Learned estimates of DFT results for materials that may not exist:

C8H14Br4OSe (space group P-1) by ML-r2SCAN+rVV10 => predicted volume deformation potential of the band gap aV 0.64 eV
Fe3Mn2NbO24V6 (space group R3) by ML-r2SCAN+U shifted to the HSE06 gap => νd 10.9
Bi2MgPd2Ru3Zr16 (space group Cm) by ML-r²SCAN => stiffness coefficient c11 168 GPa
AlxGa1−xN (x = 0.5)/In0.125Al0.375Ga0.5N heterojunction, coherently strained to (0001)-oriented ZnO by ML-HSE06 + spin-orbit coupling => predicted band gap Eg of In0.125Al0.375Ga0.5N 3.33 eV
Ga3O20Sb3Sr6Zn (space group Cc) by ML-r²SCAN => characteristic Debye temperature Θ 480 K
AcN5Si3 (space group P2_12_12_1), (100) surface, from the bulk band edges by ML-HSE => electron affinity χ 0.58 eV
Cl6Mn2V (space group C2/m), T/K = 300 by ML-r2SCAN+U+rVV10 => phonon thermal conductivity for a grain size of 100 nm 2.59 W/m-K
Cr3IrNb2 (space group R-3m) by ML-r²SCAN => stiffness coefficient c13 163 GPa
In8Ni (space group I4/mmm) by ML-r²SCAN => CIELAB lightness L* 92.8
Cl3I4Nb3S (space group P3m1) by ML-r2SCAN+rVV10 => effective electron mass in the c direction 1.49 m_0
Ni4AuSn (space group C2/m) by ML-r²SCAN => lowest plasma frequency ωp 4.35 eV
CrS3Sb (space group Pnma) by ML-r2SCAN shifted to the HSE06 gap => long-wavelength refractive index 3.15
CaBS2F (space group P4/nmm) by ML-r2SCAN+rVV10 shifted to the HSE06 gap => refractive index along the c axis at 589 nm 2.04
Mn7Ta6 (space group R-3m) by ML-r²SCAN => shear sound velocity 2.87 km s⁻¹
AgBa3O8SbTe (space group P2/m), T/K = 300 by ML-r²SCAN => 100 × κC/(κP + κC) 35.2
Fe2InP (space group Pmmn) by ML-r²SCAN => largest sphere-integrated spin magnetisation 2.24 Bohr magnetons
GaMoTe2 (space group C2/m) by ML-r²SCAN => density 6.42 g/cm³
Ac2CrO6 (space group C2/c) by ML-r²SCAN => vib. free energy (1000 K) -270 meV per atom
B2BaCdO7Zr (space group Cc) by ML-r²SCAN => electron Fröhlich coupling constant 2.94
Ag9B2Cu5Ge6 (space group P4/mmm) by ML-r²SCAN => spectral width of the indefinite-permittivity range 0.000 eV
GePdRhZn (space group F-43m) by ML-r²SCAN => interband ε2 at 1 eV 13.4
Cd2O3 (space group P-31c) by ML-r2SCAN+U => predicted lowest direct bandgap 0.73 eV
ScWSn3 (space group Pmn21) by ML-r²SCAN => ρλ along the worst axis 53 ×10⁻¹⁶ Ω m²
Pt2Si16TaW9 (space group P4/nmm) by ML-r²SCAN => reflectivity at 450 nm 49.0 %